Surrogate-model predictions

| formula | functional | remark | ideal work of separation [J/m2] |
|---|---|---|---|
| P-6m2 WN(10-10) on Pnma SrZrO3(001) | estimated r²SCAN+rVV10 | this method failed a lab check: work of separation | 1.42 |
| C2/c Pd$_{5}$B$_{2}$(100) deposited on P6$_{3}$/mmc NiAs(10$\bar{1}$0) | estimated r²SCAN+rVV10 | - | 2.69 |
| P4$_{2}$/mnm CrO$_{2}$(101) deposited on I$\bar{4}$2d CuGaSe$_{2}$(101) | estimated r²SCAN+rVV10 | this method failed a lab check: work of separation | 0.9 |
| Pm$\bar{3}$m YbHg(110) deposited on P6/mmm NbB$_{2}$(10$\bar{1}$1) | estimated r²SCAN+rVV10 | - | 2.3 |
| Fm$\bar{3}$m RbBr(110) deposited on R$\bar{3}$m KLaTe$_{2}$(10$\bar{1}$4) | estimated r²SCAN+rVV10 | - | 0.29 |
| R$\bar{3}$ CaSnO$_{3}$(10$\bar{1}$4) deposited on I$\bar{4}$2d CuGaSe$_{2}$(110) | estimated r²SCAN+rVV10 | - | 1.05 |
| R$\bar{3}$m NaHoS$_{2}$(0001) deposited on P$\bar{3}$m1 CaMg$_{2}$Sb$_{2}$(0001) | estimated r²SCAN+rVV10 | - | 0.67 |
| Pm$\bar{3}$m ThTe(110) deposited on P$\bar{4}$m2 Si$_{3}$Ge(112) [diamond structure (110)] | estimated r²SCAN+rVV10 | this method failed a lab check: work of separation | 2.17 |
| Pm$\bar{3}$m ZrRh$_{3}$(110) deposited on P2$_{1}$/c Ca$_{3}$WO$_{6}$(10$\bar{1}$) | estimated r²SCAN+rVV10 | this method failed a lab check: work of separation | 2.1 |
| P4/mmm NbRu(110) on F-43m NbFeSb(100) | estimated r²SCAN+rVV10 | this method failed a lab check: work of separation | 3.8 |
| R-3m MoB2(10-14) on C2/m MnPS3(001) | estimated r²SCAN+rVV10 | this method failed a lab check: work of separation | 0.85 |
| Fd$\bar{3}$m YNi$_{2}$(100) deposited on P6/mmm YGa$_{2}$(0001) | estimated r²SCAN+rVV10 | - | 3.04 |
| Fm-3m TaC(100) on Cmmm CdUO4(010) | estimated r²SCAN+rVV10 | this method failed a lab check: work of separation | 1.72 |
| F$\bar{4}$3m NbFeSb(110) deposited on R$\bar{3}$m NaInSe$_{2}$(10$\bar{1}$4) | estimated r²SCAN+rVV10 | - | 1.43 |
| P63/mmc Tc(0001) on Fm-3m Pt(100) | estimated r²SCAN+rVV10 | - | 5.22 |
| C2/m Ni$_{3}$Sn$_{4}$(001) deposited on Cmcm ScGe(001) | estimated r²SCAN+rVV10 | - | 1.91 |